ML-DFT-r2SCAN gives SiO2–MgO–Y2O3–Sc2O3 glass (52.9 mol% SiO2, 32.2 mol% MgO, 9.2 mol% Y2O3, 5.7 mol% Sc2O3) (remark: a learned potential made the glass) an E_form of -3.2 eV/atom. ML-r2SCAN+U and HSE06 gives Sn(VO4)F (space group C2/c) a static dielectric constant κ of 8. ML-r2SCAN+rVV10 with HSE06 band edges gives an antimony(0001)/rubidium telluride (111) stack (remark: this method failed a lab check) a ΦBn of 1.9 eV. ML-HSE06 with spin–orbit coupling gives the AlxGa1−xAs (x = 0.8125)/Al0.5625Ga0.4375As0.6875Sb0.3125 heterojunction, pseudomorphic on GaAs(001) (remark: this method failed a lab check) a VBO (Al0.8125Ga0.1875As relative to Al0.5625Ga0.4375As0.6875Sb0.3125) of -0.7 eV.